## Au in Al at 500 K
ML-DFT (r2SCAN) results
GB segregation free energy: -0.5 eV

## melt-quenched amorphous Y$_{0.64}$Si$_{0.21}$Hf$_{0.15}$O$_{1.68}$
ML-r2SCAN with HSE06's shift results
remark: a learned potential made the glass; this method failed a lab check
estimated Tauc band gap: 5.7 eV